Estimates, from a fitted model

Columns: ML-estimated formation enthalpy [eV atom⁻¹]; ML-estimated shear modulus [GPa]
Tb$_7$N$_3$ | -1.11, 44.1
Li$_6$YN$_3$ | -0.76, 55
TiSiTe6 | -0.38, 14.0
SiW5 | -0.07, 138
Gd4Mn3Te9 | -1.19, 20.8
Y3BiO7 | -3.06, 76
F$_2$Li$_4$S$_3$ | -1.85, 20.9
Zn$_{0.3}$Mn$_{2.7}$N$_{1.95}$ | -0.47, 86
HfHg | -0.23, 47.8
SrF2(H2O)2 | -2.07, 19.4
K$_3$TiCd$_3$Br$_{13}$ | -1.39, 5.9
HgPbI$_4$ | -0.45, 6.7
Li17Ge4 | -0.33, 20.8
Sm0.52Gd0.48ScO3 | -3.88, 89
Ge$_2$I | -0.14, 14.6
Y$_2$Si (space group R-3m, No. 166) | -0.71, 42.4
BaCa$_2$N$_2$ | -0.88, 30.5
Te$_6$Li$_4$O$_2$ | -0.85, 15.6
Nb2Ni14Sb5 | -0.27, 57
Eu$_2$Cd(SeO$_3$)$_3$ (space group P-1, No. 2) | -1.90, 28.6
In$_2$Os | 0.01, 71
NiP$_2$Se$_6$ (space group C2/c, No. 15) | -0.23, 13.6
Mg(GaH$_4$)$_2$ | 0.00, 7.6
TaI$_5$ | -0.47, 7.1